ML estimates for materials that may not exist (not first-principles results):

Task: estimate the ML-r2SCAN result for Zn3Ca2C3O11 [Pnma, No. 62] (at a temperature of 300 K).
Answer: ω at 50% κph accumulation 58.8 cm⁻¹

Q: What does ML-r²SCAN+rVV10 give for RaCaS2 [R-3m, No. 166] (at a temperature of 300 K)?
A: The ω at 50% κph accumulation is 42.1 cm⁻¹.